Predictions of a model fitted to DFT for possibly hypothetical materials (not simulated directly):

At the ML-r2SCAN level, SiGe(001) covered by NiP shows an interfacial energy of 1.06 J/m². According to ML-r2SCAN, Ru2Si on α-Ga2O3(11-20) has an interfacial energy of 0.91 J/m². According to ML-r2SCAN, Si(111) covered by Sc2Pt, with segregated In has an interfacial energy of 0.17 J/m². At the ML-r2SCAN level, CuAl2 on GaN(000-1) shows an interfacial energy of -0.55 J/m². At the ML-r2SCAN level, Si(001) covered by VIr3, with segregated P shows an interfacial energy of -0.13 J/m². At the ML-r2SCAN level, 4H-SiC(000-1) covered by Ni3Ge shows an interfacial energy of 1.22 J/m². At the ML-r2SCAN level, InAs(110) covered by AuSn shows an interfacial energy of 0.55 J/m². At the ML-r2SCAN level, AlSb(001) covered by ScPd3 shows an interfacial energy of 0.16 J/m². According to ML-r2SCAN, GaP(001) covered by Be has an interfacial energy of 1.58 J/m². According to ML-r2SCAN, Au2Pb on AlGaN2(10-10) has an interfacial energy of 1.49 J/m². At the ML-r2SCAN level, Pt5Ga3 on 3C-SiC(001) shows an interfacial energy of 0.47 J/m². According to ML-r2SCAN, TaC on AlGaAs2(110) has an interfacial energy of 1.28 J/m². At the ML-r2SCAN level, VP on InP(110) shows an interfacial energy of 1.47 J/m². At the ML-r2SCAN level, Pd5B2 on c-BN(001) shows an interfacial energy of 4.23 J/m². According to ML-r2SCAN, Cr on α-Ga2O3(0001) has an interfacial energy of 0.76 J/m². At the ML-r2SCAN level, GaN(0001) covered by OsB2 shows an interfacial energy of 2.06 J/m².